Estimated by a model fitted to DFT

## CaZnF4 (001) covered by PbTe (100)
ML-predicted r2SCAN+rVV10 results
interface separation energy: 0.3 J/m^2